Estimated by a model fitted to DFT

| crystal | functional | remark | work of separation [J/m²] |
|---|---|---|---|
| Gd₃NbO₇(010) (Cmcm)/Sr₄As₂O(001) (I4/mmm) stack | ML-predicted r2SCAN+rVV10 | - | 0.97 |
| Ru(10-11) (P6₃/mmc)/BaSnO₃(100) (Pm-3m) stack | ML-predicted r2SCAN+rVV10 | this method failed a lab check: work of separation | 2.18 |
| YCo₅(10-10) (P6/mmm)/Cu₃Au(100) (Pm-3m) stack | ML-predicted r2SCAN+rVV10 | - | 3.64 |
| Au(100) (Fm-3m)/NbAs(101) (I4₁md) stack | ML-predicted r2SCAN+rVV10 | - | 2.46 |
| Pmc21 AlGaN2(110) [wurtzite (10-10)] on Fddd Ag2SeO4(001) | ML-predicted r2SCAN+rVV10 | - | 2.09 |
| Hf(0001) (P6₃/mmc)/Nb₂GaC(0001) (P6₃/mmc) stack | ML-predicted r2SCAN+rVV10 | - | 5.03 |
| YbPd(111) (Pm-3m)/MnPt(101) (P4/mmm) stack | ML-predicted r2SCAN+rVV10 | - | 2.79 |
| Co(110) (Fm-3m)/W₅Si₃(100) (I4/mcm) stack | ML-predicted r2SCAN+rVV10 | - | 3.72 |
| LiC(101) (Immm)/BiNbO₄(110) (Pnna) stack | ML-predicted r2SCAN+rVV10 | - | 0.8 |
| Pm-3m SrTl(110) on Pm-3m SrMg(100) | ML-predicted r2SCAN+rVV10 | - | 1.22 |
| Fm-3m Au(110) on Fm-3m NaCl(100) | ML-predicted r2SCAN+rVV10 | this method failed a lab check: work of separation | 0.46 |
| I4/mcm Nb5Ge3(110) on P4/mmm MnIr(110) | ML-predicted r2SCAN+rVV10 | - | 4.31 |
| Ca(001)–ReO₃(110) interface | ML-predicted r2SCAN+rVV10 | this method has passed no lab check, and failed one on pairs that react | 2.75 |
| Na(110) on CaMoO4(112) (scheelite structure) | ML-predicted r2SCAN+rVV10 | this method failed a lab check: a work of adhesion's change between two substrates | 0.71 |
| P63/mmc Ru(10-11) on Pm-3m SrHg(110) | ML-predicted r2SCAN+rVV10 | - | 2.6 |
| Fe₂B(101) (I4/mcm)/Hf₃AlN(001) (Cmcm) stack | ML-predicted r2SCAN+rVV10 | - | 3.92 |
| P4mm PbTiO3(100) on Pnma BiCuS2(001) | ML-predicted r2SCAN+rVV10 | - | 0.6 |
| Hf₅Al₃N(0001) (P6₃/mcm)/Ag₂BaGeS₄(100) (I-42m) stack | ML-predicted r2SCAN+rVV10 | this method failed a lab check: work of separation | 2.18 |
| BiTaO₄(010) (Pnna)/MgPSe₃(0001) (R-3) stack | ML-predicted r2SCAN+rVV10 | - | 0.25 |
| Pt(111)–CaO(001) interface | ML-predicted r2SCAN+rVV10 | this method failed a lab check: a work of adhesion's change between two substrates | 1.18 |
| F-43m GaAs(100) on P4/nmm BiOI(001) | ML-predicted r2SCAN+rVV10 | - | 0.34 |
| Mo₃B₂(110) (P4/mbm)/Co(10-10) (P6₃/mmc) stack | ML-predicted r2SCAN+rVV10 | - | 5.28 |
| NdB₆(111) (Pm-3m)/NdMg₂(111) (Fd-3m) stack | ML-predicted r2SCAN+rVV10 | - | 2.19 |
| YB₂(11-20) (P6/mmm)/Na₂S(111) (Fm-3m) stack | ML-predicted r2SCAN+rVV10 | this method failed a lab check: work of separation | 0.87 |
| PtSb(10-11) (P6₃/mmc)/Ag₃AsS₃(11-20) (R3c) stack | ML-predicted r2SCAN+rVV10 | this method failed a lab check: work of separation | 1.16 |
| Zr₉S₂(001) (I4₁/amd)/W(100) (Im-3m) stack | ML-predicted r2SCAN+rVV10 | - | 5.79 |
| Im-3m Li(110) on Cmcm CaTi2O4(001) | ML-predicted r2SCAN+rVV10 | - | 1.29 |
| LiTl(100) (Pm-3m)/Zr₉S₂(001) (I4₁/amd) stack | ML-predicted r2SCAN+rVV10 | - | 2.42 |
| Zr₅Al₃C(0001) (P6₃/mcm)/GaGeTe(0001) (R-3m) stack | ML-predicted r2SCAN+rVV10 | this method failed a lab check: work of separation | 1.46 |
| ThCu₂P₂(0001) (P-3m1)/RbDyO₂(10-14) (R-3m) stack | ML-predicted r2SCAN+rVV10 | - | 0.87 |
| TaB₂(10-11) (P6/mmm)/Nb₃B₄(001) (Immm) stack | ML-predicted r2SCAN+rVV10 | - | 3.9 |
| TaP(101) (I4₁md)/LiPb(10-11) (R-3m) stack | ML-predicted r2SCAN+rVV10 | - | 1.86 |